Machine-learning estimates, not calculations

crystal & theory & remark & interfacial work of separation [J m⁻²] \\
\hline
Pnma PtGe(101) on P42/mnm TaO2(100) & ML-estimated r²SCAN+rVV10 & - & 0.94 \\
P63/mmc Zr(10-10) on Pm-3m SrHg(100) & ML-estimated r²SCAN+rVV10 & - & 2.23 \\
F-43m LiAlSi(110) on a R-3m LiCoO2(10-14) substrate & ML-estimated r²SCAN+rVV10 & - & 1.88 \\
Pnma Pt2Ge3(100) on P4/nmm AcOBr(001) & ML-estimated r²SCAN+rVV10 & this method failed a lab check: work of separation & 0.34 \\